## TbAsO4 (space group I41/amd), O migration by the vacancy mechanism, charge: -2, path: the easiest
ML-HSE06 on a learned potential's paths results
migration barrier: 0.78 eV

## Sb2Te3 (space group R-3m), antimony vacancy (V(Sb)) diffusion, ion charge: 3, path: the easiest
ML-HSE06 on a learned potential's paths results
migration barrier: 1.17 eV

## In2Te2O (space group R-3c), O migration by the vacancy mechanism, charge: -2, path: the easiest
ML-HSE06 on a learned potential's paths results
migration barrier: 1.09 eV

## V2GaS4 (space group Imm2), sulfur vacancy (Vac(S)) diffusion, ion charge: -2, path: the easiest
ML-r²SCAN+rVV10 on a learned potential's paths results
migration barrier: 1.00 eV